# Approximate values from a learned model (not first-principles results)

With ML-r²SCAN, we obtain for CdMg$_2$Se$_3$ (Cc) an isotropic average of the lattice thermal conductivity tensor at 300 K without isotopic disorder (phonon Boltzmann equation, r2SCAN meta-GGA) of 5.9 W m⁻¹ K⁻¹.
Calculations on Rb$_2$ZnSnTe$_4$ (I$\bar{4}$2m) with ML-r2SCAN+rVV10 yield an isotropic average of the lattice thermal conductivity tensor at 300 K without isotopic disorder (phonon Boltzmann equation, r2SCAN meta-GGA) of 1.30 W m⁻¹ K⁻¹.
With ML-r2SCAN+rVV10, we obtain for K$_2$Sn(OH)$_6$·2H$_2$O (P2$_1$/c) (T = 300 K) an isotopically pure lattice thermal conductivity of 1.65 W m⁻¹ K⁻¹.
With ML-r²SCAN, we obtain for Ba2LaVO6 (Fm-3m) (at 300 K) an isotopically pure lattice thermal conductivity of 1.90 W m⁻¹ K⁻¹.
With ML-r²SCAN, we obtain for Mg$_2$B$_2$O$_5$ (P2$_1$/m) (T = 300 K) an isotopically pure lattice thermal conductivity of 12.2 W m⁻¹ K⁻¹.
Calculations on HgBeSe$_2$ (P4$_1$2$_1$2) (T = 300 K) with ML-r2SCAN+rVV10 yield an isotopically pure lattice thermal conductivity of 1.11 W m⁻¹ K⁻¹.
With ML-r²SCAN, we obtain for RaTe (Fm$\bar{3}$m) (temperature: 300) an isotropic average of the lattice thermal conductivity tensor at 300 K without isotopic disorder (phonon Boltzmann equation, r2SCAN meta-GGA) of 6.3 W m⁻¹ K⁻¹.
With ML-r²SCAN, we obtain for Gd4Sb8IO16F3 (P-1) (at 300 K) an isotopically pure lattice thermal conductivity of 1.37 W m⁻¹ K⁻¹.
With ML-r2SCAN+rVV10, we obtain for Rb3UPu2Se6 (C2/m) (at 300 K) an isotopically pure lattice thermal conductivity of 2.22 W m⁻¹ K⁻¹.
Calculations on ordered Hf$_{0.5}$Zr$_{0.5}$O$_2$ (I4$_1$/a) (temperature: 300) with ML-r²SCAN yield an isotropic average of the lattice thermal conductivity tensor at 300 K without isotopic disorder (phonon Boltzmann equation, r2SCAN meta-GGA) of 3.21 W m⁻¹ K⁻¹.
With ML-r²SCAN, we obtain for OsGe32Si31 (R-3m) (temperature: 300) an isotropic average of the lattice thermal conductivity tensor at 300 K without isotopic disorder (phonon Boltzmann equation, r2SCAN meta-GGA) of 37 W m⁻¹ K⁻¹.
With ML-r²SCAN, we obtain for BaIn(BO3)F2 (P63/m) (at 300 K) an isotopically pure lattice thermal conductivity of 1.33 W m⁻¹ K⁻¹.
With ML-r²SCAN, we obtain for DyTaO$_4$ (P2/c) (T = 300 K) an isotopically pure lattice thermal conductivity of 7.1 W m⁻¹ K⁻¹.
With ML-r²SCAN, we obtain for ZnGa$_2$Se$_4$ (P$\bar{4}$2m) (temperature: 300) an isotropic average of the lattice thermal conductivity tensor at 300 K without isotopic disorder (phonon Boltzmann equation, r2SCAN meta-GGA) of 10.6 W m⁻¹ K⁻¹.
Calculations on Gd$_4$Y$_5$O$_{13}$ (P1) (T = 300 K) with ML-r2SCAN+U yield an isotopically pure lattice thermal conductivity of 7.9 W m⁻¹ K⁻¹.
Calculations on Na$_4$Si$_2$Te$_5$ (P$\bar{1}$) with ML-r²SCAN yield an isotropic average of the lattice thermal conductivity tensor at 300 K without isotopic disorder (phonon Boltzmann equation, r2SCAN meta-GGA) of 0.55 W m⁻¹ K⁻¹.